Approximate values: calculated results with some random noise added.

Modelling H_i at the Al0.25Ga0.75N/GaN(0001) heterointerface (areal density 2.85 × 10¹⁴ cm⁻²) with approximate hybrid DFT (HSE06), one finds that the interfacial segregation energy relative to bulk Al0.25Ga0.75N is about 0.02 eV.
As for germanium in aluminum at 850 K, the segregation energy at the most favorable site with approximate DFT (r2SCAN) comes out at -0.3 eV.
For the interface between the Si0.5Ge0.5 film and the Si(110) substrate (remark: the alloy is an ordered stand-in), the approximate DFT (r2SCAN) conduction band discontinuity ΔE_c (positive if higher in Si0.5Ge0.5) is about -0.02 eV.
The short answer is that the approximate r2SCAN+rVV10 with HSE06 band edges valence band discontinuity ΔE_v (positive if higher in GaS) for LaOCl on GaS (remark: this method failed a lab check: barrier for holes) is about 1.26 eV.
The approximate r2SCAN+rVV10 with HSE06 band edges data give the conduction band discontinuity ΔE_c (positive if higher in MoSSe) for a vertical MoSSe/WTeSe heterostructure of monolayers as about 0.15 eV.
Going by approximate hybrid DFT (HSE06), the energy change on moving the impurity from the interior of GaAs to the interior of Al0.25Ga0.75As for In in place of Al or Ga at the interface of Al0.25Ga0.75As on GaAs(001) (1.56×10¹⁴ per cm²) should be -0.10 eV.
